Crystal; Space group; Theory; Site magnetic moment (max.) [μB]
CFe9Ga2In2Zn; #16; ML-r²SCAN; 2.69